Machine-learning estimates, not calculations

wurtzite AlN (space group P63mc), Y on Al's site next to interstitial Fe by estimated DFT-HSE06 (remark: shallow levels aren't counted) -> (3+/2+) CTL above the VBM 0.29 eV
wurtzite GaN, Cd_Ga-Ti_Ga complex by ML-predicted DFT-HSE06 -> binding energy (Cd_Ga (q = -1) + Ti_Ga (q = +1) → (Cd_Ga–Ti_Ga) (q = 0), positive if bound) 0.66 eV
4H-SiC (space group P63mc), Au on Si's site next to Ge on Si's site by ML-DFT-HSE06 (remark: shallow levels aren't counted) -> (2-/3-) CTL above the VBM 2.88 eV
Si-I, Ag_Si-Sn_Si complex by ML-predicted DFT-HSE06 -> binding energy (Fermi energy at mid-gap, positive if bound) 0.29 eV
cubic diamond (C), Sn_C-Feᵢ complex by ML-DFT-HSE06 -> binding energy (Sn_C (q = 0) + Feᵢ (q = +1) → (Sn_C–Feᵢ) (q = +1), positive if bound) 0.28 eV
alpha-quartz SiO₂, Kᵢ-Liᵢ complex by ML-estimated DFT-HSE06 -> binding energy (Fermi energy at the conduction band edge, positive if bound) 0.05 eV
ferroelectric orthorhombic HfO₂, Fe_Hf-Feᵢ complex by estimated DFT-HSE06 -> binding energy (Fe_Hf (q = -2) + Feᵢ (q = +1) → (Fe_Hf–Feᵢ) (q = -1), positive if bound) 1.08 eV
zinc-blende InP (space group F-43m), Mn on In's site next to interstitial O by ML-DFT-HSE06 -> binding energy (Mn_In (q = +1) + Oᵢ (q = 0) → (Mn_In–Oᵢ) (q = +1), positive if bound) 0.39 eV
zinc blende GaP (space group F4̄3m), silicon diffusing interstitially, 2+ charge state by ML-estimated DFT-HSE06 -> migration barrier 1.27 eV
beta-Ga₂O₃, Hf_Ga-Si_O complex by ML-predicted DFT-HSE06 -> binding energy (Hf_Ga (q = +1) + Si_O (q = +2) → (Hf_Ga–Si_O) (q = +3), positive if bound) -0.93 eV
rutile SnO2 (space group P42/mnm), Mn on Sn's site next to Zr on Sn's site by estimated DFT-HSE06 -> binding energy (Mn_Sn (q = +1) + Zr_Sn (q = 0) → (Mn_Sn–Zr_Sn) (q = +1), positive if bound) 0.25 eV
2H-MoS₂, V_Mo-Feᵢ complex by ML-DFT-HSE06 -> binding energy (V_Mo (q = -2) + Feᵢ (q = +1) → (V_Mo–Feᵢ) (q = -1), positive if bound) 2.72 eV
beta-Si3N4 (space group P63/m), Fe on Si's site next to interstitial O by surrogate DFT-HSE06 -> binding energy (Fermi energy at the conduction band edge, positive if bound) -1.26 eV
monoclinic HfZrO₄ (space group Pc), Al_Zr-Lu_Hf complex, ordered alloy structure by ML-estimated DFT-HSE06 (remark: shallow levels aren't counted) -> (0/2-) CTL above the VBM 1.42 eV
α-Al₂O₃, C_O-Sn_Al complex by estimated DFT-HSE06 -> binding energy (C_O (q = -2) + Sn_Al (q = -1) → (C_O–Sn_Al) (q = -3), positive if bound) 0.07 eV
zinc blende GaAs, O_As-Nᵢ complex by ML-estimated DFT-HSE06 -> binding energy (O_As (q = +1) + Nᵢ (q = 0) → (O_As–Nᵢ) (q = +1), positive if bound) 1.06 eV